Estimates, from a fitted model

Columns: ML-estimated highest phonon frequency [wavenumbers]; ML-estimated thermal conductivity κ [W/m·K]; ML-estimated bulk modulus [GPa]
CoAg2GeSe4 | 276 0.52 49.9
Rh2NiO4 | 631 7.5 190
Cd2ZnSe3 | 215 3.28 56
WFeNbO7 | 960 2.65 127
Cr2Te2.7S0.3 | 289 1.58 46.6
Ta2O2F3 | 753 3.11 115
olivine-type Mg2GeS4 | 441 2.05 55
ErNO4 | 1345 3.62 90
orthorhombic Bi2CrO6 (Pca21) | 911 1.69 51
W6Cl4Te2 | 364 3.01 43.1
Cr0.9Na0.1PO4 | 1183 5.6 89
YHo3(BO3)4 | 1303 3.52 167
GePbWO6 | 938 1.87 95
Ca3Al2S6 | 486 1.78 46.1
Mn4H4CSe7O16 | 1740 1.59 40.3
Mn2Ag2C2N2O9 | 1857 1.13 45.8